Estimates, from a fitted model

For each compound: ML-estimated Poisson's ratio ν; ML-estimated bulk modulus [GPa]
AuMnPd₂ = 0.35 150
CoGe3 (Im-3) = 0.25 120
CrReV = 0.30 260
Mg₂.₉₉Y₀.₀₁As₀.₆₃Bi₁.₃₇ = 0.33 44
Hf3Al2NiN = 0.22 180
Gd₃NdO₆ = 0.31 140
Si₀.₂₅Sn₀.₇₅C₁.₀₁₇B₀.₀₁₉ = 0.22 150
BaDy₂Al₂O₇ = 0.25 160
Ni5Cu2 = 0.31 170
Al₀.₈Co₆.₃₂Mo₀.₂₆₄W₀.₆₁₆ = 0.29 210
Si₆Pt = 0.28 130
Te₀.₀₃Se₀.₉₇ = 0.28 15
Ba3CaIrO6 (R-3c) = 0.30 100
Ti₃In₀.₈₈Ag₀.₂₂N₁.₈ = 0.25 180
Sr₀.₀₁Pb₀.₉₉O₁.₉₆₈ = 0.33 140
Ce₅Pt₄ (Pnma, orthorhombic) = 0.35 73
Ga₆P = 0.24 59
Mg₂.₉₇Y₀.₀₃Sb₂ = 0.33 39